Estimates for ideal, clean interfaces

{"compound": "face-centered cubic Au(100)/cubic FeNi3(110) interface", "method": "estimated r2SCAN+rVV10", "interface separation energy [J m-2]": 3.4}
{"compound": "hexagonal Hf2S(10-12)/orthorhombic KO(010) interface", "method": "estimated r2SCAN+rVV10", "remark": "this method failed a lab check: work of separation", "interface separation energy [J m-2]": 2}
{"compound": "I4/mcm W2B(001) on Fd-3m Si(100)", "method": "estimated r2SCAN+rVV10", "remark": "this method failed a lab check: work of separation", "interface separation energy [J m-2]": 4.5}
{"compound": "trigonal Ta2C(01-11)/tetragonal Mo2N(001) interface", "method": "estimated r2SCAN+rVV10", "interface separation energy [J m-2]": 4.1}
{"compound": "CsCl-type TbMg(110)/orthorhombic P(010) interface", "method": "estimated r2SCAN+rVV10", "remark": "this method failed a lab check: work of separation", "interface separation energy [J m-2]": 2}
{"compound": "hexagonal Ru(0001)/Cu3Au-type HfIr3(111) interface", "method": "estimated r2SCAN+rVV10", "interface separation energy [J m-2]": 6.1}
{"compound": "rhombohedral CdCN2(01-12)/tetragonal Si3Ge(110) [diamond structure (100)] interface", "method": "estimated r2SCAN+rVV10", "interface separation energy [J m-2]": 1.3}
{"compound": "pyrochlore Bi2Ru2O7(110)/cubic BaNbO3(110) interface", "method": "estimated r2SCAN+rVV10", "interface separation energy [J m-2]": 2.4}
{"compound": "I4/mmm In(001) on F-43m BAs(100)", "method": "estimated r2SCAN+rVV10", "remark": "this method failed a lab check: work of separation", "interface separation energy [J m-2]": 1.9}
{"compound": "TiSi2(111) [Fddd]/β-ZrMo2O8(001) interface", "method": "estimated r2SCAN+rVV10", "remark": "this method failed a lab check: work of separation", "interface separation energy [J m-2]": 0.9}
{"compound": "Cu3Au-type HfIr3(110)/tetragonal SnO2(110) interface", "method": "estimated r2SCAN+rVV10", "remark": "this method failed a lab check: work of separation", "interface separation energy [J m-2]": 2.3}
{"compound": "Fd-3m HfMo2(100) on Fm-3m Rh(100)", "method": "estimated r2SCAN+rVV10", "interface separation energy [J m-2]": 5.8}